# Neural-network predictions for possibly hypothetical materials

We ran ML-DFT (r2SCAN) on CaWSe4 in C2/c, no. 15 (300 K) and found that its median lifetime (heat carriers) is 7.4 ps. When BiLaSe3 in R3m, no. 160 is calculated with ML-hybrid DFT (HSE06), the predicted band gap with spin-orbit coupling is 0.76 eV. We ran ML-r2SCAN and r2SCAN+rVV10 on trimagnesium diborate (Mg3(BO3)2) in R-3c, no. 167 and found that its ionic permittivity is 5.4. When La2In5 in P63/mmc is calculated with ML-DFT (r2SCAN), the elastic constant (C33) is 91 GPa.